These calculated values have been blurred a little, so none is exact.

Within the approximate r²SCAN approximation, the unrelaxed work of separation for crystalline HfVN2 on amorphous HfO2 with 2 O/nm² between them (remark: a learned potential made the glass) takes the value 3.7 J/m^2.
Next is the complex formed by a hafnium-site vacancy and sulfur replacing oxygen (V<sub>Hf</sub>–S<sub>O</sub>) in monoclinic HfO<sub>2</sub> (remark: S_O–v_Hf(0) can rearrange into a lower defect; S_O–v_Hf can rearrange into a lower defect; the host may rearrange around v_Hf(0)), where approximate HSE puts the pairing energy (positive if bound) for neutral defects at about 6.73 eV.
Method: approximate HSE06+SOC; property: valence-band offset (first layer minus the second layer); structure: the interface of In<sub>0.5625</sub>Al<sub>0.1875</sub>Ga<sub>0.25</sub>As with Al<sub>0.75</sub>Ga<sub>0.25</sub>As<sub>0.5625</sub>Sb<sub>0.4375</sub> (substrate: InP(001)); value: about 0.0 eV.
In the case of the complex formed by lithium replacing gallium and chlorine replacing oxygen (Li<sub>Ga</sub>–Cl<sub>O</sub>) in β-Ga<sub>2</sub>O<sub>3</sub> (C2/m, No. 12), the pairing energy (positive if bound) for neutral defects from approximate HSE is 4.5 eV.
Density functional theory with approximate r²SCAN puts the 3D migration energy barrier E<sub>m</sub> for diffusion of boron-site titanium via boron vacancies in zinc-blende BN (F-43m, No. 216, -2 charge state) at 5.14 eV.
Our approximate r²SCAN estimate of the (0/−) level relative to the valence band maximum for the complex formed by germanium replacing silicon and boron replacing silicon (Ge<sub>Si</sub>–B<sub>Si</sub>) in alpha-quartz SiO<sub>2</sub> is 1.2 eV.
The approximate r²SCAN most negative segregation energy for iodine in molybdenum at 600 K is -2.53 eV.
For a bilayer with SnS on top of GeS (remark: this method failed a lab check: barrier for holes), the valence-band offset (bottom layer minus the top layer) at the approximate r2SCAN+rVV10 with HSE06 band edges level of theory is -0.24 eV.
